Machine-learning estimates, not calculations

Formula, Case, Functional, Remark, Transition level above valence band (-1/-2) [eV]
monoclinic HfO2, fluorine at an interstitial site adjacent to a substitutional manganese impurity at the hafnium site, surrogate hybrid DFT (HSE06), shallow levels aren't counted, 2.14